orthorhombic rubidium metatitanate (Rb₂TiO₃) (Cmcm), titanium-site chromium
functional: ML-r2SCAN with HSE06 band edges
remark: further charges may be stable
(0/−1) thermodynamic transition level above the valence band edge: 3.96 eV

monoclinic Ge₂SiS₄ (P2₁/c), silicon-site chromium
functional: ML-r2SCAN+rVV10 with HSE06 band edges
remark: further charges may be stable
(0/−1) thermodynamic transition level above the valence band edge: 1.34 eV

trigonal Sc₄In₂O₉ (P-3c1), oxygen vacancy defect
functional: ML-r2SCAN with HSE06 band edges
remark: further charges may be stable
(0/−1) thermodynamic transition level above the valence band edge: 5.04 eV

monoclinic AuAsO₄ (C2/c), arsenic-site hafnium
functional: ML-DD-RSH-CAM
remark: further charges may be stable
(0/−1) thermodynamic transition level above the valence band edge: 2.67 eV

chalcopyrite BeGeAs₂, arsenic-site boron
functional: ML-HSE06
remark: further charges may be stable
(0/−1) thermodynamic transition level above the valence band edge: 0.16 eV

tetragonal stannic oxide (SnO₂) (I4₁/amd), tin-site manganese
functional: ML-r²SCAN
remark: further charges may be stable
(0/−1) thermodynamic transition level above the valence band edge: 2.94 eV

Na2HfSi2O7 (P-1), Nb on Hf's site
functional: ML-r2SCAN with HSE06 band edges
remark: further charges may be stable
(0/−1) thermodynamic transition level above the valence band edge: 5.35 eV

Y3CuGeSe7 (P63), P on Se's site
functional: ML-r2SCAN with HSE06 band edges
remark: further charges may be stable
(0/−1) thermodynamic transition level above the valence band edge: 0.52 eV

trigonal MnCu₂GeS₄ (P3₁21), copper-on-germanium antisite
functional: ML-HSE06
remark: further charges may be stable
(0/−1) thermodynamic transition level above the valence band edge: 0.46 eV

HoTaO4 (C2/c), W on Ta's site
functional: ML-r2SCAN with HSE06 band edges
remark: further charges may be stable; 4f levels left out
(0/−1) thermodynamic transition level above the valence band edge: 4.58 eV

BaF2 (Fm-3m), Sr on Ba's site
functional: ML-HSE06
remark: further charges may be stable
(0/−1) thermodynamic transition level above the valence band edge: 8.40 eV

hexagonal SrSc₄SiW₂N₁₀ (P6₃mc), strontium-site lithium
functional: ML-r2SCAN with HSE06 band edges
remark: further charges may be stable
(0/−1) thermodynamic transition level above the valence band edge: 0.27 eV

monoclinic Rb₂BeSiSe₂S₂ (C2), selenium vacancy defect
functional: ML-DD-RSH-CAM
remark: further charges may be stable
(0/−1) thermodynamic transition level above the valence band edge: 4.15 eV

tetragonal Ca₆HfZrN₆ (P4bm), nitrogen-site germanium
functional: ML-HSE06
remark: further charges may be stable
(0/−1) thermodynamic transition level above the valence band edge: 0.47 eV

Bi3Ga5O12 (Ia-3d), Pb on Bi's site
functional: ML-r2SCAN with HSE06 band edges
remark: further charges may be stable
(0/−1) thermodynamic transition level above the valence band edge: 1.16 eV

cubic Bi₁₂TiO₂₀ (I23), bismuth-site carbon
functional: ML-r2SCAN with HSE06 band edges
remark: further charges may be stable
(0/−1) thermodynamic transition level above the valence band edge: 2.28 eV